* Ba2AcNbS6 (C2/m): ML-HSE06 electronic part of the relative permittivity (ε_el) 7.14
* Be2V3O8 (No. 12): ML-r2SCAN+U and HSE06 electronic part of the relative permittivity (ε_el) 5.19
* Ag8Cd4Si4TeS15 (No. 7): ML-HSE06 electronic part of the relative permittivity (ε_el) 5.58
* Sr2Nb6OF16 (I4/m): ML-r2SCAN0 electronic part of the relative permittivity (ε_el) 3.34
* K2NaYCl6 (No. 225): ML-r2SCAN and r2SCAN+rVV10 electronic part of the relative permittivity (ε_el) 2.56
* BeIn2Se4 (No. 31): ML-r2SCAN r2SCAN electronic dielectric constant 6.75
* GdInFeAlO6 (No. 88): ML-HSE06 electronic part of the relative permittivity (ε_el) 4.20
* Si2C5 (Pna21): ML-r2SCAN electronic part of the relative permittivity (ε_el) 7.58